Learned estimates of DFT results for real and hypothetical materials (not calculations)

amorphous silicon tantalum oxynitride (Ta/(Si+Ta) = 0.11, N/(N+O) = 0.21) was studied in ML-DFT-r2SCAN (remark: a learned potential made the glass), where its estimated gap with tail states equals 2.68 eV.
Within ML-r²SCAN+D3, amorphous S$_{0.76}$Ge$_{0.21}$Ga$_{0.03}$ (remark: a learned potential made the glass) is found to have an estimated gap without tail states of 2.31 eV.
amorphous silicon lanthanum oxynitride (La/(Si+La) = 0.45, N/(N+O) = 0.36) was studied in ML-DFT-r2SCAN (remark: a learned potential made the glass), where its estimated gap with tail states equals 3.17 eV.
Within ML-DFT-r2SCAN, amorphous Si$_{0.63}$Al$_{0.31}$Ti$_{0.06}$O$_{1.85}$ (remark: a learned potential made the glass) is found to have an estimated gap with tail states of 3.34 eV.
Within ML-r²SCAN+D3, amorphous Se10Te90 (remark: a learned potential made the glass) is found to have an estimated gap without tail states of 0.85 eV.
Within ML-DFT-HSE06, amorphous Si$_{0.76}$Ta$_{0.15}$Ti$_{0.09}$O$_{2.08}$ (remark: a learned potential made the glass) is found to have an estimated gap with tail states of 5.19 eV.
amorphous S$_{0.63}$Ge$_{0.25}$Si$_{0.12}$ was studied in ML-DFT-HSE06 (remark: a learned potential made the glass), where its estimated gap without tail states equals 2.98 eV.
amorphous As$_{0.64}$Ga$_{0.36}$ was studied in ML-r²SCAN+D3 (remark: a learned potential made the glass), where its estimated gap without tail states equals 1.62 eV.
amorphous Sb62Sc38 oxide was studied in ML-DFT-r2SCAN (remark: a learned potential made the glass), where its estimated gap with tail states equals 2.94 eV.
amorphous S$_{0.76}$Te$_{0.15}$As$_{0.09}$ was studied in ML-DFT-HSE06 (remark: a learned potential made the glass), where its estimated gap without tail states equals 2.21 eV.
amorphous Al39Th31Si30 oxide was studied in ML-DFT-HSE06 (remark: a learned potential made the glass), where its estimated gap with tail states equals 5.57 eV.
Within ML-r²SCAN+D3, amorphous Se$_{0.43}$Sb$_{0.34}$Ge$_{0.12}$As$_{0.11}$ (remark: a learned potential made the glass) is found to have an estimated gap without tail states of 1.28 eV.
amorphous As23Ge10S67 was studied in ML-DFT-HSE06 (remark: a learned potential made the glass), where its estimated gap without tail states equals 2.95 eV.
amorphous Si48Al29Ta23 oxynitride with 7% N was studied in ML-DFT-r2SCAN (remark: a learned potential made the glass), where its estimated gap with tail states equals 3.24 eV.
Within ML-DFT-r2SCAN, amorphous Ta$_{0.79}$Mg$_{0.21}$O$_{2.19}$ (remark: a learned potential made the glass) is found to have an estimated gap with tail states of 3.64 eV.
Within ML-r²SCAN+D3, amorphous Se$_{0.47}$Ge$_{0.19}$Sb$_{0.19}$Si$_{0.15}$ (remark: a learned potential made the glass) is found to have an estimated gap without tail states of 1.44 eV.
amorphous As92Mg8 oxynitride with 16% N was studied in ML-DFT-HSE06 (remark: a learned potential made the glass), where its estimated gap with tail states equals 3.56 eV.
Within ML-DFT-HSE06, amorphous Ge45Ga6As3S22Te24 (remark: a learned potential made the glass) is found to have an estimated gap without tail states of 1.55 eV.
amorphous aluminum tantalum oxynitride (Ta/(Al+Ta) = 0.47, N/(N+O) = 0.23) was studied in ML-DFT-r2SCAN (remark: a learned potential made the glass), where its estimated gap with tail states equals 2.83 eV.
amorphous silicon tantalum lanthanum oxynitride (Ta/(Si+Ta+La) = 0.26, La/(Si+Ta+La) = 0.11, N/(N+O) = 0.19) was studied in ML-DFT-HSE06 (remark: a learned potential made the glass), where its estimated gap with tail states equals 3.92 eV.
Within ML-r²SCAN+D3, amorphous Ge57Te43 (remark: a learned potential made the glass) is found to have an estimated gap without tail states of 1.01 eV.
Within ML-r²SCAN+D3, amorphous Sb36Ge16Se48 (remark: a learned potential made the glass) is found to have an estimated gap without tail states of 1.26 eV.
amorphous Ta$_{0.64}$Y$_{0.13}$Sc$_{0.12}$Si$_{0.11}$O$_{2.2}$ was studied in ML-DFT-r2SCAN (remark: a learned potential made the glass), where its estimated gap with tail states equals 3.78 eV.
amorphous Sr$_{0.42}$Si$_{0.38}$Ta$_{0.2}$O$_{1.68}$ was studied in ML-DFT-HSE06 (remark: a learned potential made the glass), where its estimated gap with tail states equals 5.21 eV.
Within ML-DFT-HSE06, amorphous tantalum silicon aluminum oxynitride (Si/(Ta+Si+Al) = 0.38, Al/(Ta+Si+Al) = 0.2, N/(N+O) = 0.25) (remark: a learned potential made the glass) is found to have an estimated gap with tail states of 3.55 eV.
amorphous Si$_{0.62}$Y$_{0.23}$Ta$_{0.15}$O$_{1.96}$ was studied in ML-DFT-r2SCAN (remark: a learned potential made the glass), where its estimated gap with tail states equals 4.18 eV.
Within ML-DFT-HSE06, amorphous Se$_{0.29}$Ge$_{0.25}$As$_{0.22}$Te$_{0.2}$Sb$_{0.04}$ (remark: a learned potential made the glass) is found to have an estimated gap without tail states of 1.62 eV.
amorphous Se$_{0.4}$In$_{0.35}$Ge$_{0.18}$Ga$_{0.07}$ was studied in ML-DFT-HSE06 (remark: a learned potential made the glass), where its estimated gap without tail states equals 1.74 eV.
amorphous magnesium silicon oxynitride (Si/(Mg+Si) = 0.41, N/(N+O) = 0.4) was studied in ML-DFT-HSE06 (remark: a learned potential made the glass), where its estimated gap with tail states equals 3.83 eV.
Within ML-r²SCAN+D3, amorphous Sb18Ge6As4Se72 (remark: a learned potential made the glass) is found to have an estimated gap without tail states of 1.31 eV.
amorphous Te$_{0.55}$Se$_{0.3}$As$_{0.15}$ was studied in ML-DFT-HSE06 (remark: a learned potential made the glass), where its estimated gap without tail states equals 1.39 eV.
amorphous SiO₂-La₂O₃-TiO₂ (molar ratio 87.4:5.3:7.4) was studied in ML-DFT-r2SCAN (remark: a learned potential made the glass), where its estimated gap with tail states equals 3.74 eV.